Rough figures, taken from calculations and perturbed at random

approximate r2SCAN run on 3C-SiC, Cu_int(+1) finished: migration barrier (in all three dimensions) = 1.43 eV
approximate HSE06 run on wurtzite AlN [P63mc], nearest-neighbour configuration of O substituting for N and a single S atom replacing N finished: binding energy (positive if they attract) (Fermi level at the conduction band's bottom) = 0.8 eV
approximate HSE06 run on monoclinic HfO2 [P21/c], nearest-neighbor pair of substitutional lutetium on the hafnium sublattice and substitutional lutetium on the hafnium sublattice finished: pair binding energy for a Fermi level at the conduction band's bottom = 0.01 eV
approximate HSE06 run on alpha-quartz SiO2, P substituting for Si paired with a missing O atom (remark: P_Si–v_O(+3) may not be converged) finished: fixed-charge binding energy (q = +3) = -2.44 eV
approximate HSE06 run on rock-salt MgO, nearest-neighbour configuration of Ga at a site normally held by Mg and F on the O sublattice finished: binding energy for E_F pinned at the valence band's top = -0.87 eV
approximate HSE06 run on diamond-cubic Ge, complex of a N_Ge substitution and a Si atom occupying a Ge site finished: binding energy (positive if they attract) (N_Ge(-1) + Si_Ge(0) → N_Ge–Si_Ge(-1)) = 0.35 eV
approximate HSE06 run on wurtzite ZnO [P63mc], complex of Cu in place of one Zn atom and Sn substituting for Zn finished: binding energy in the neutral charge state = 0.8 eV
approximate HSE06 run on monoclinic ZrO2, first-neighbour pair formed by the N-on-O substitution and Ca at a site normally held by Zr (remark: the host may rearrange around N_O(+3)) finished: binding energy (attraction positive) for Ca_Zr(-2) + N_O(+3) → Ca_Zr–N_O(+1) = 1.84 eV
approximate HSE06 run on bulk 2H-WSe2, Ti on interstitial sites in charge state +1, unpaired electrons: 3 finished: hopping barrier for long-range diffusion (within the (0 0 1) plane) = 0.9 eV
approximate r2SCAN run on InGaZnO4 [P2/m], Si on interstitial sites [+4], ordered crystalline (remark: In r2SCAN a form with the displaced host atom further from the guest, or the host further rearranged, lies up to 0.4 eV below the lowest compact form) finished: diffusion barrier (along [0 1 0]) = 2.08 eV
approximate HSE06 run on β-Ga2O3, vacant Ga site (remark: the host may rearrange around v_Ga(-2); v_Ga can rearrange into a lower defect) finished: -2/-3 thermodynamic level (from VBM) = 2.07 eV
approximate r2SCAN run on InGaAs2 [P-4m2], diffusing F interstitials with charge -1, ordered zinc-blende (remark: The lowest form's or the saddle's largest moves, in the smaller cell and then in HSE06, add up to over 0.8 Å, so HSE06's value is less sure) finished: migration energy (within the (0 0 1) plane) = 0.57 eV
approximate HSE06 run on alpha-Al2O3, one C atom in place of a host O atom in the first coordination shell of the Cl_O substitutional defect (remark: C_O–Cl_O(-1) has rearranged away from the named sites) finished: fixed-charge binding energy for C_O(-2) + Cl_O(+1) → C_O–Cl_O(-1) = 1.75 eV
approximate HSE06 run on bixbyite In2O3, first-neighbour pair formed by the Al_In substitutional defect and a single N atom replacing O finished: thermodynamic 0/-1 level above the valence band = 2.36 eV
approximate HSE06 run on CaF2, interstitial Pd [+2], fluorite-type, unpaired electrons: 2 (remark: r2SCAN's barrier changed by -0.37 eV from the smaller supercell to the larger, so it may not be converged in the cell's size) finished: migration barrier (in all three dimensions) = 2.38 eV
approximate HSE06 run on cubic Y2O3 [Ia-3], N at an O site beside N at an O site (remark: N_O–N_O(+4) may not be converged; the host may rearrange around N_O–N_O(+4)) finished: complex binding energy for total charge +4 = 3.28 eV
approximate HSE06 run on Hf0.5Zr0.5O2 in hafnia's polar orthorhombic form, with Hf and Zr in alternate (001) planes, tungsten replacing a hafnium atom beside magnesium at a hafnium site (remark: the host may rearrange around Mg_Hf–W_Hf(+3); the host may rearrange around Mg_Hf–W_Hf(+2)) finished: +3/+2 charge-state transition energy above the VBM = 1.17 eV
approximate HSE06 run on zinc-blende CdTe, Au(i), q = +1 finished: migration barrier (in all three dimensions) = 0.54 eV
approximate HSE06 run on litharge-type SnO, single O vacancy directly beside the V_O defect finished: binding energy with the Fermi level at the valence band's top = 0.11 eV
approximate HSE06 run on cubic BAs, complex of the Be-on-B substitution and the As vacancy at nearest-neighbour separation (remark: Be_B–v_As can rearrange into a lower defect; v_As(+1) can rearrange into a lower defect) finished: binding energy (positive if they attract) (Fermi level at the valence band's top) = 1.48 eV
approximate HSE06 run on silicon, nearest-neighbor pair of a silicon atom at an interstitial site and indium in place of one silicon atom finished: stabilization energy of the pair in In_Si(-1) + Si_i(+2) → In_Si–Si_i(+1) = 1.32 eV
approximate HSE06 run on h-BN [P63/mmc], B on N's site next to C on N's site finished: transition level for +1/0 relative to the VBM = 1.95 eV
approximate HSE06 run on beta-Si3N4, Ge on Si's site next to P on Si's site (remark: Ge_Si–P_Si(-3) has rearranged away from the named sites; some electrons of Ge_Si–P_Si(-3) may be the host's own; Ge_Si–P_Si(-5) has rearranged away from the named sites; some electrons of Ge_Si–P_Si(-5) may be the host's own; Ge_Si–P_Si(-5) may not be converged) finished: ε(-3/-5) − E_V = 5.49 eV
approximate r2SCAN run on cuprite Cu2O, diffusing S interstitials carrying total charge 0, unpaired electrons: 2 finished: migration barrier (in all three dimensions) = 0.45 eV